Estimates from a network trained on simulations for possibly hypothetical materials

When Au<sub>15</sub>CuInSr<sub>5</sub> [Amm2] is calculated with ML-DFT-r2SCAN, the minimum unscreened plasma energy over polarizations is 3.17 eV.
We ran ML-DFT-r2SCAN on Sc3Zn2Fe4AsRh [Cmmm] and found that its minimum unscreened plasma energy over polarizations is 2.07 eV.
When CoH [P63/mmc] is calculated with ML-DFT-r2SCAN, the minimum unscreened plasma energy over polarizations is 5.03 eV.
When Al<sub>2</sub>CTe<sub>2</sub> [R-3m] is calculated with ML-r2SCAN+rVV10, the minimum unscreened plasma energy over polarizations is 0.41 eV.
When Ho5AsS4 [Immm] is calculated with ML-DFT-r2SCAN, the minimum unscreened plasma energy over polarizations is 5.91 eV.
When Sc<sub>10</sub>Si<sub>7</sub> [P-31m] is calculated with ML-DFT-r2SCAN, the minimum unscreened plasma energy over polarizations is 1.29 eV.
We ran ML-DFT-r2SCAN on MgZrPt2Zn2 [P-3m1] and found that its minimum unscreened plasma energy over polarizations is 4.96 eV.
When Zn<sub>8</sub>Au<sub>2</sub>Pt [C2/m] is calculated with ML-DFT-r2SCAN, the minimum unscreened plasma energy over polarizations is 6.32 eV.
We ran ML-DFT-r2SCAN on Ir<sub>4</sub>Cu<sub>9</sub>Ce [I4/mcm] and found that its minimum unscreened plasma energy over polarizations is 2.70 eV.
We ran ML-DFT-r2SCAN on Sn<sub>4</sub>IrRhBa<sub>2</sub> [Amm2] and found that its minimum unscreened plasma energy over polarizations is 2.89 eV.
When SnAu<sub>11</sub>Mg [C2/m] is calculated with ML-DFT-r2SCAN, the minimum unscreened plasma energy over polarizations is 5.60 eV.
We ran ML-DFT-r2SCAN on Y<sub>2</sub>AuCuTi<sub>2</sub>Zr<sub>2</sub> [P4mm] and found that its minimum unscreened plasma energy over polarizations is 2.12 eV.